{"formula": "a-Ga0.3Al0.27Si0.23In0.2Ox", "xc": "ML-r2SCAN+rVV10", "remark": "a learned potential made the glass", "volumetric mass density [g/cm³]": 4.30}
{"formula": "a-Y-Sr-O-N (cation ratio Y:Sr = 60:40, N/(N+O) = 0.6)", "xc": "ML-r2SCAN+rVV10", "remark": "a learned potential made the glass", "volumetric mass density [g/cm³]": 4.61}
{"formula": "amorphous Al19Se81", "xc": "ML-r2SCAN+rVV10", "remark": "a learned potential made the glass", "volumetric mass density [g/cm³]": 4.03}
{"formula": "amorphous Al67P17La16 oxide", "xc": "ML-r2SCAN+rVV10", "remark": "a learned potential made the glass", "volumetric mass density [g/cm³]": 3.64}
{"formula": "amorphous Ba89Zn11 oxide", "xc": "ML-r2SCAN+rVV10", "remark": "a learned potential made the glass", "volumetric mass density [g/cm³]": 5.54}
{"formula": "a-Zr0.5La0.24Ti0.14Si0.12Ox", "xc": "ML-r2SCAN+rVV10", "remark": "a learned potential made the glass", "volumetric mass density [g/cm³]": 5.17}
{"formula": "a-Ge–Te–Se (12 at.% Ge, 46 at.% Te and 42 at.% Se)", "xc": "ML-r2SCAN+rVV10", "remark": "a learned potential made the glass", "volumetric mass density [g/cm³]": 5.00}
{"formula": "amorphous Sn69In21Sr10 oxide", "xc": "ML-r2SCAN+rVV10", "remark": "a learned potential made the glass", "volumetric mass density [g/cm³]": 6.41}
{"formula": "a-Fe–Ta–B (46 at.% Fe, 12 at.% Ta and 42 at.% B)", "xc": "ML-r²SCAN", "remark": "a learned potential made the glass", "volumetric mass density [g/cm³]": 8.87}
{"formula": "Ni–P metallic glass (88 at.% Ni and 12 at.% P)", "xc": "ML-r²SCAN", "remark": "a learned potential made the glass", "volumetric mass density [g/cm³]": 8.54}
{"formula": "a-Al-Hf-Zr-O-N (cation ratio Al:Hf:Zr = 43:29:28, N/(N+O) = 0.25)", "xc": "ML-r2SCAN+rVV10", "remark": "a learned potential made the glass", "volumetric mass density [g/cm³]": 6.09}
{"formula": "W–Ti–Fe–B metallic glass (52 at.% W, 27 at.% Ti, 10 at.% Fe and 11 at.% B)", "xc": "ML-r²SCAN", "remark": "a learned potential made the glass", "volumetric mass density [g/cm³]": 13.00}